Machine-learning estimates, not calculations

ordered Hf0.5Zr0.5O2 [#7], Mg–Zn defect pair (Mg_Hf–Zn_Zr), modeled as an ordered alloy by ML-predicted DFT-HSE06 (remark: shallow levels aren't counted) => (+/0) donor level below the conduction band 4.95 eV